{"compound": "Gd5Zr5Sc6O26", "space_group": "C2/m", "method": "ML-DFT (r2SCAN)", "plasma frequency [eV]": 0.86}
{"compound": "SrRh", "space_group": "Cmcm", "method": "ML-r²SCAN, from the Fermi surface", "⟨ħω_p⟩ [eV]": 3.35}